Estimates, from a fitted model

# ML-estimated band gap [eV]
Lu0.3Er0.7VO4: 3.7
As₃Cd₅PO₁₂: 3.7
SrNd₂O₄: 4.9
RePbO₄: 2.8
K₇V₃Pb₂O₁₅: 2.7
HgSn₂S₄: 1.6
Ga₀.₉₄Pr₀.₀₆Sb: 0.58
monoclinic Rb₃Nb₂TlS₁₂ (space group P2₁/c, #14): 1.9
CdGaSbSe: 1.0
LiI₀.₉₄S₀.₀₆: 5.4
cubic Zn₀.₉₁Mn₀.₀₉O (space group Fm3̄m, #225): 3.4
Ba0.98Sr0.02Nd2Te4: 1.4
Ge0.96Sn0.05Te: 0.64
Ag2NiSnS4: 1.2
Li₀.₉₆Ag₀.₀₄F: 8.0
Zn0.96Cd0.04S: 3.5
LaCo₀.₆Al₀.₄O₃: 1.8
Na₂CdSn₂Te₆: 1.1
In₀.₁Ga₀.₉P: 2.2
tetragonal RbCaBr₃ (space group I4/mmm, #139): 6.5
OsAsSe: 1.0
Mg₀.₉₅Cu₀.₀₅Se: 3.5
BaBiS₃: 1.3
Na2KAs: 1.0
Mg0.05LiZn0.95N: 2.0
LiLaGeS₄: 3.2
tetragonal SiCu₂O₄ (space group I4₁/amd, #141): 2.6
Ga0.27In0.73Sb0.866P0.134: 0.34
AgGa₀.₄₈In₀.₅₂Te₂: 1.1
LiFeS₂: 1.2
ZrZnEu₂O₆: 3.1
orthorhombic LaTaSO₂ (space group Imma, #74): 1.4